Formula  Symmetry  Case  Method  Remark  Result
Tl2TcF6  Immm  -  ML-r2SCAN meta-GGA  -  hole eff. mass 14.1 m_0
triclinic NiCo6Fe3Al2  P1  (001) facet  ML-r2SCAN meta-GGA  -  vacuum work function 4.71 eV
magnesium germanide (111) on barium stannate (110), coincidence cell 2  -  -  ML-r2SCAN+rVV10 with HSE06 band edges  -  barrier height for holes going from Mg2Ge to BaSnO3 3.06 eV
Ce(001) on BeO(10−10) (wurtzite structure)  -  -  ML-r2SCAN+rVV10 with HSE06 band edges  -  n-type Schottky barrier 4.12 eV
hexagonal copper(I) iodide (10-10) on AgScSe2 (10-10)  -  -  ML-r2SCAN+rVV10 with HSE06 band edges  -  barrier height for holes going from CuI to AgScSe2 0.04 eV
orthorhombic RhScB4  Pbam  B_Rh + Rh_B antisite pair, charge: 0  ML-r2SCAN meta-GGA  -  ΔE for site exchange of a nearby atom pair 2.87 eV
gallium (010)/lanthanum oxybromide (001)  -  -  ML-r2SCAN+rVV10 with HSE06 band edges  -  n-type Schottky barrier 1.90 eV
Mg4Bi2O9  P-3c1  Bi and Mg on each other's sites, charge: 0  ML-r2SCAN meta-GGA  -  ΔE for site exchange of a nearby atom pair 2.32 eV
orthorhombic ScBeTlS3  Pmmn  (010) facet  ML-r2SCAN+rVV10  -  specific surface energy 0.31 J/m²
orthorhombic CdAg2SiS4  Pmn2_1  chlorine on the sulfur site, growth conditions most conducive to defect formation  ML-r2SCAN with HSE06 band edges  further charges may be stable  formation energy for E_F in the middle of the band gap 0.86 eV
hexagonal WErB4  P6_2  -  ML-r2SCAN+rVV10  -  shear modulus μ 215 GPa
Hf3AlN (021)/NiSi3P4 (100) interface  -  -  ML-r2SCAN+rVV10 with HSE06 band edges  this method failed a lab check  n-type Schottky barrier 0.48 eV
Sb(0001) on Sc2O3(110) (bixbyite structure)  -  -  ML-r2SCAN+rVV10 with HSE06 band edges  -  n-type Schottky barrier 3.18 eV
Zr6V9In2N5  Pnma  (101) surface  ML-r2SCAN meta-GGA  -  vacuum work function 3.63 eV
amorphous B20Fe45Hf35  -  -  ML-r2SCAN meta-GGA  a learned potential made the glass  material density 10.91 g/cm^3
InGaP (In content 93.75%)/InAsP (P content 81.25%) (substrate: InP0.75Sb0.25(001))  -  -  ML-HSE06+SOC  this method failed a lab check  barrier height for electrons going from In0.9375Ga0.0625P to InAs0.1875P0.8125 -0.07 eV